These calculated values have been blurred a little, so none is exact

- α-Al2O3 in R-3c, nearest-neighbor pair of an oxygen interstitial and a H_i interstitial: approximate HSE06 (remark: the host may rearrange around H_i–O_i(+3)) transition level below conduction band (+3/+2) 8.26 eV